# Surrogate-model predictions for real and hypothetical materials (not calculations)

Calculations on Rb3TeS2 [I-43m] with ML-r2SCAN yield a hole mass of 5 m_e. With ML-r2SCAN, we obtain for inverse spinel Co2NiO4 [P4_122] a hole mass of 4 m_e. Calculations on apatite-type Ba5(PO4)3Br with ML-r2SCAN yield a hole mass of 6 m_e. With ML-r2SCAN, we obtain for Pb2Sr2Ge4O13 [C2/c] a hole mass of 8 m_e.